Estimates for ideal, clean interfaces

Task: estimate the surrogate r2SCAN+rVV10 result for a tetragonal Zr$_3$Te(101)/hexagonal TaS$_2$(0001) junction.
Answer: W$_{sep}$ 2.2 J/m2

Task: estimate the surrogate r2SCAN+rVV10 result for a MAX-phase Ti$_2$GaN(0001)/cubic ZrC(100) junction.
Answer: W$_{sep}$ 3.8 J/m2

Q: What does surrogate r2SCAN+rVV10 give for a monoclinic ScTaO$_4$(110)/orthorhombic YAlO$_3$(001) junction?
A: The W$_{sep}$ is 1.9 J/m2.

Q: What does surrogate r2SCAN+rVV10 give for P63/mmc Co(0001) on P63mc ZnS(0001)A [4H polytype] (remark: this method failed a lab check: work of separation)?
A: The W$_{sep}$ is 1.6 J/m2.

Task: estimate the surrogate r2SCAN+rVV10 result for a cubic K$_2$SnCl$_6$(110)/orthorhombic Sr$_2$Nb$_2$O$_7$(010) junction.
Answer: W$_{sep}$ 0.2 J/m2

Task: estimate the surrogate r2SCAN+rVV10 result for P4/nmm ZrSiS(001) on Pm-3m NbIr3(100).
Answer: W$_{sep}$ 2.5 J/m2

Task: estimate the surrogate r2SCAN+rVV10 result for a tetragonal TiSb$_2$(110)/fcc Ag(100) junction.
Answer: W$_{sep}$ 1.7 J/m2

Task: estimate the surrogate r2SCAN+rVV10 result for a tetragonal HfH$_2$(101)/NiAs-type RhTe(10$\bar{1}$1) junction.
Answer: W$_{sep}$ 2.4 J/m2